Surrogate-model predictions

ML-predicted HSE06 predicts that the C_O substitutional defect next to one Fe atom in place of a host Al atom in theta-Al2O3 in C2/m has a binding energy of the complex formed via C_O(+4) + Fe_Al(0) → C_O–Fe_Al(+4) of 1.1 eV.